Surrogate-model predictions

tetragonal CoPt(101)/rhombohedral RbErS2(10-14) interface; ML-estimated r2SCAN+rVV10 (remark: this method failed a lab check: work of separation); work of separation per unit area 1.25 J m⁻²
I4/mcm Fe2B(001) on P-3m1 Hf2N2S(01-11); ML-estimated r2SCAN+rVV10 (remark: this method failed a lab check: work of separation); work of separation per unit area 2.53 J m⁻²
cubic TiW(111) [bcc (111)]/cubic Co2FeAl(110) interface; ML-estimated r2SCAN+rVV10; work of separation per unit area 3.99 J m⁻²
tetragonal MnF2(110)/hexagonal CdBr2(0001) [4H polytype] interface; ML-estimated r2SCAN+rVV10; work of separation per unit area 0.22 J m⁻²
cubic Fe3Al(111)/hexagonal PbI2(0001) interface; ML-estimated r2SCAN+rVV10 (remark: this method failed a lab check: work of separation); work of separation per unit area 0.88 J m⁻²
tetragonal TaNi2(001)/rhombohedral BaTiF6(11-20) interface; ML-estimated r2SCAN+rVV10 (remark: this method failed a lab check: work of separation); work of separation per unit area 0.64 J m⁻²
orthorhombic ZrSi(001)/orthorhombic Sc2S3(001) interface; ML-estimated r2SCAN+rVV10 (remark: this method failed a lab check: work of separation); work of separation per unit area 1.73 J m⁻²
tetragonal NdOBr(001)/cubic NaCl(100) interface; ML-estimated r2SCAN+rVV10; work of separation per unit area 0.3 J m⁻²